Estimated by a model fitted to DFT

| crystal | functional | remark | ideal work of separation [J m⁻²] |
|---|---|---|---|
| tetragonal Sn (100) with a cubic Ir3Ge7 (100) overlayer | estimated r2SCAN+rVV10 | - | 1.54 |
| cubic BAs (111)B with a rhombohedral NaLuS2 (0001) overlayer | estimated r2SCAN+rVV10 | - | 0.48 |
| tetragonal Pt2Si (112) with a cubic Nb (110) overlayer | estimated r2SCAN+rVV10 | - | 4.19 |
| rhombohedral TlBiTe2 (0001) with an orthorhombic CrB4 (001) overlayer | estimated r2SCAN+rVV10 | this method failed a lab check: work of separation | 0.96 |
| I4/mmm ZrAl3(101) on P21/c ZnAs2(010) | estimated r2SCAN+rVV10 | this method failed a lab check: work of separation | 1.92 |
| cubic CdF2 (111) with a trigonal Ti6O (0001) overlayer | estimated r2SCAN+rVV10 | this method failed a lab check: work of separation | 3.34 |
| orthorhombic Ag3Sn (100) with a cubic CoGa (111) overlayer | estimated r2SCAN+rVV10 | - | 2.54 |
| Ca (111)/4H-structured SiC (10−10) stack | estimated r2SCAN+rVV10 | this method failed its lab check | 2.84 |
| cubic AlP (110) with an orthorhombic KAuO2 (001) overlayer | estimated r2SCAN+rVV10 | - | 0.26 |
| monoclinic Y2Si2O7 (110) with a cubic LaMg (110) overlayer | estimated r2SCAN+rVV10 | this method failed a lab check: work of separation | 1.1 |
| Pm-3m LaMg(110) on Pm-3m TbZn(110) | estimated r2SCAN+rVV10 | - | 1.9 |
| rhombohedral InF3 (01-12) with a tetragonal CuGaS2 (101) overlayer | estimated r2SCAN+rVV10 | - | 0.89 |
| P42/mnm MgH2(101) on Cmc21 Ge2ON2(010) | estimated r2SCAN+rVV10 | - | 1.95 |
| P6/mmm LaZn5(10-10) on P-3m1 Ti2O(01-11) | estimated r2SCAN+rVV10 | - | 2.53 |
| R-3m Sb2Te3(0001) on R-3m YOF(0001) | estimated r2SCAN+rVV10 | - | 0.24 |
| Fm-3m Rh2P(111) on R-3 NiTiO3(0001) | estimated r2SCAN+rVV10 | this method failed a lab check: work of separation | 1.3 |
| rhombohedral SnSb2Te4 (0001) with a hexagonal Si3N4 (10-10) overlayer | estimated r2SCAN+rVV10 | - | 0.75 |
| tetragonal PbTiO3 (100) with a cubic RuAl (110) overlayer | estimated r2SCAN+rVV10 | this method failed a lab check: work of separation | 1.94 |
| cubic SrTiO3 (110) with a cubic Ag (100) overlayer | estimated r2SCAN+rVV10 | this method failed a lab check: work of separation | 0.8 |
| Pm-3m Pd3Sn(100) on Fdd2 PtF4(010) | estimated r2SCAN+rVV10 | this method failed a lab check: work of separation | 1.6 |
| tetragonal LaSF (101) with a cubic PaIr3 (100) overlayer | estimated r2SCAN+rVV10 | this method failed a lab check: work of separation | 2.08 |
| cubic LaPb3 (110) with a tetragonal CuAu (001) overlayer | estimated r2SCAN+rVV10 | - | 2.2 |
| cubic LaSn3 (111) with a cubic Ag (111) overlayer | estimated r2SCAN+rVV10 | - | 1.6 |
| cubic CaF2 (110) with a cubic RuSi (110) overlayer | estimated r2SCAN+rVV10 | - | 0.57 |
| orthorhombic AlInN2 (110) [wurtzite (10-10)] with an orthorhombic YGe3 (010) overlayer | estimated r2SCAN+rVV10 | this method failed a lab check: work of separation | 2.14 |
| tetragonal Cr5B3 (112) with a cubic SmRh (100) overlayer | estimated r2SCAN+rVV10 | - | 4.69 |
| I4/mmm Y2BiO2(101) on Pm-3m VRh3(110) | estimated r2SCAN+rVV10 | - | 2.33 |
| Fd-3m LaNi2(110) on P63/mmc Sr(10-10) | estimated r2SCAN+rVV10 | - | 1.68 |
| cubic YPt3 (111) with a cubic CuAu3 (111) overlayer | estimated r2SCAN+rVV10 | - | 3.26 |
| Pd (111)/rutile-structured SiO2 (110) stack | estimated r2SCAN+rVV10 | this method failed a lab check: a work of adhesion's change between two substrates | 0.92 |
| I4/mcm Mo2B(211) on Fm-3m ThSe(100) | estimated r2SCAN+rVV10 | - | 2.64 |
| Ir (111)/ScPO4 (100) stack | estimated r2SCAN+rVV10 | this method failed a lab check: a work of adhesion's change between two substrates | 0.66 |